Machine-learning estimates, not calculations

{"formula": "tetragonal Ti₄O₅(100) deposited on cubic ScPdSb(100)", "xc": "ML-predicted r2SCAN+rVV10", "remark": "this method failed a lab check: work of separation", "work of separation [J m-2]": 1.83}
{"formula": "I4/mmm Bi2O2Se(112) on P4/nmm BiOCl(001)", "xc": "ML-predicted r2SCAN+rVV10", "work of separation [J m-2]": 0.31}
{"formula": "Fm-3m InTe(111) on I4/mmm Dy2O2Te(103)", "xc": "ML-predicted r2SCAN+rVV10", "remark": "this method failed a lab check: work of separation", "work of separation [J m-2]": 0.64}
{"formula": "hexagonal Mo₂GaC(0001) deposited on tetragonal MgSiAs₂(100)", "xc": "ML-predicted r2SCAN+rVV10", "remark": "this method failed a lab check: work of separation", "work of separation [J m-2]": 3.35}
{"formula": "tetragonal ZnSiAs₂(110) deposited on cubic CeO₂(110)", "xc": "ML-predicted r2SCAN+rVV10", "work of separation [J m-2]": 1.65}
{"formula": "hexagonal HfB₂(10-11) deposited on cubic Pd(100)", "xc": "ML-predicted r2SCAN+rVV10", "work of separation [J m-2]": 4.38}
{"formula": "hexagonal WS₂(0001) deposited on trigonal HfSe₂(0001)", "xc": "ML-predicted r2SCAN+rVV10", "work of separation [J m-2]": 0.25}
{"formula": "V(110) on WO3(−101) (monoclinic tungsten trioxide structure)", "xc": "ML-predicted r2SCAN+rVV10", "remark": "this method failed a lab check: a work of adhesion's change between two substrates", "work of separation [J m-2]": 2.25}